Machine-learning estimates, not calculations

| formula | functional | remark | W_sep [J/m^2] |
|---|---|---|---|
| Ibam SiSe2 (010)/Fd-3m ZnFe2O4 (100) interface | surrogate r²SCAN+rVV10 | - | 0.76 |
| P21/m ZrS3 (001)/P42/mnm MnO2 (110) interface | surrogate r²SCAN+rVV10 | - | 0.37 |
| P4132 Ta3Al2C (100)/Fm-3m NaI (100) interface | surrogate r²SCAN+rVV10 | this method failed a lab check: work of separation | 0.67 |
| Fm-3m PbSe (100)/P63mc MgTe (10-10) interface | surrogate r²SCAN+rVV10 | - | 0.42 |
| P-421c Pd4Se(100) on Pm-3m HfRu(111) | surrogate r²SCAN+rVV10 | - | 4.9 |
| P42/mnm CrO2 (100)/F-43m AlSb (111)B interface | surrogate r²SCAN+rVV10 | this method failed a lab check: work of separation | 1.26 |
| P21/c Sr2B2O5 (001)/Pnma NdRhO3 (100) interface | surrogate r²SCAN+rVV10 | - | 1.54 |
| Pm-3m FeNi3(111) on P-4m2 AlInAs2(100) [zincblende (110)] | surrogate r²SCAN+rVV10 | this method failed a lab check: work of separation | 2.22 |
| I41/amd Sn (100)/Pmc21 InGaN2 (110) [wurtzite (10-10)] interface | surrogate r²SCAN+rVV10 | this method failed a lab check: work of separation | 1.51 |
| Cmce Ba2PdF6 (100)/R-3m NaRhO2 (10-14) interface | surrogate r²SCAN+rVV10 | - | 0.85 |
| Fd-3m Si (111)/P63mc GaN (0001)B interface | surrogate r²SCAN+rVV10 | - | 2.78 |
| P4/nmm BaHfN2 (001)/P63mc GaN (10-10) interface | surrogate r²SCAN+rVV10 | - | 0.92 |
| Fd-3m YRh2 (111)/Pnma Fe3C (010) interface | surrogate r²SCAN+rVV10 | - | 3.51 |
| Pm-3n Nb3Sn(111) on R-3m Th3N4(0001) | surrogate r²SCAN+rVV10 | this method failed a lab check: work of separation | 2.35 |
| C2/m TaAs2 (10-1)/Fm-3m Ir2P (111) interface | surrogate r²SCAN+rVV10 | - | 2.27 |
| Pm-3m SrTl (110)/Fm-3m PbS (110) interface | surrogate r²SCAN+rVV10 | this method failed a lab check: work of separation | 1.24 |
| Pm-3m CuAu3 (100)/Pnma NiSi (001) interface | surrogate r²SCAN+rVV10 | - | 2.91 |
| P-421c Pd4S (110)/Pnma ZrGe (010) interface | surrogate r²SCAN+rVV10 | - | 4.31 |
| P42/mnm Ti2N(110) on I-4 BAsO4(100) | surrogate r²SCAN+rVV10 | this method failed a lab check: work of separation | 3.61 |
| I41md NbP (101)/Im-3m Mo (110) interface | surrogate r²SCAN+rVV10 | - | 4.34 |
| R-3m Sb(0001) on P4/mmm FePt(001) | surrogate r²SCAN+rVV10 | - | 2.29 |
| Fd-3m C (100)/Pnma GeS (100) interface | surrogate r²SCAN+rVV10 | - | 2.71 |
| Sb (0001)/matlockite-structured LaOCl (001) | surrogate r²SCAN+rVV10 | this method failed a lab check: a work of adhesion's change between two substrates | 0.28 |
| I4/mcm CuAl2 (211)/F-43m GaSb (110) interface | surrogate r²SCAN+rVV10 | this method failed a lab check: work of separation | 1.15 |
| Pm-3n Mo3Ge (100)/I4/m Ta4N5 (001) interface | surrogate r²SCAN+rVV10 | - | 3.37 |
| R-3m MgB9N (0001)/P4/nmm BiOI (001) interface | surrogate r²SCAN+rVV10 | - | 0.36 |
| Pm-3m TmAu(111) on P63/mmc Ti3Al(0001) | surrogate r²SCAN+rVV10 | - | 2.87 |
| P-6m2 TaN (10-10)/I4/mmm MoSi2 (101) interface | surrogate r²SCAN+rVV10 | - | 2.28 |
| Fd-3m YIr2(111) on I4/mmm WSi2(110) | surrogate r²SCAN+rVV10 | - | 3.93 |
| R-3m SrZrN2 (10-14)/I-42d CuGaSe2 (101) interface | surrogate r²SCAN+rVV10 | - | 0.82 |
| Pnma Bi2S3(100) on Pnma LaGaO3(001) | surrogate r²SCAN+rVV10 | - | 0.73 |
| P63/mmc Zr (10-11)/Imma Zn2SnO4 (001) [spinel (100)] interface | surrogate r²SCAN+rVV10 | this method failed a lab check: work of separation | 4.13 |